Machine-learning estimates, not calculations

monoclinic HfO₂, defect pair of a Ca substitutional on Hf and a Ca substitutional on Hf by ML-estimated HSE06 hybrid DFT → binding energy (positive if they attract) (Fermi level at mid-gap) -0.78 eV